formula	space group	method	E_f [eV/atom]
Ba3Ce2O7	I4/mmm	ML-DFT (r2SCAN)	-3.33